Estimates, from a fitted model

For each compound: ML-estimated bandgap [eV]; ML-estimated elastic modulus [GPa]; ML-estimated thermal conductivity k [W/(m K)]; ML-estimated incompressibility [GPa]; ML-estimated Vickers hardness [GPa]
In0.02Ga0.98Sb = 0.67 79 17.2 56 4.25
KTaSe2O7 = 4.52 57 1.66 29.4 2.96
Mg0.9Mn0.1O = 5.26 271 9.9 162 8.2
Ba0.3Eu0.7HgGeSe4 = 2.03 41.8 0.52 34.9 1.75
Ca3.17Nd0.83Bi3 = 0.28 60 1.14 41.4 1.97
KCu2BiS2.55Se0.45 = 1.13 48.2 0.486 37.9 1.38
Hg0.92Mg0.08O (F-43m, no. 216) = 2.03 43.9 1.65 82 1.93
As4O5 = 3.78 30.4 2.85 16.9 1.95